Surrogate-model predictions

- CaMg2As2(10-11) grown on CrN(100): ML-r2SCAN+rVV10 work of separation 0.9 J/m²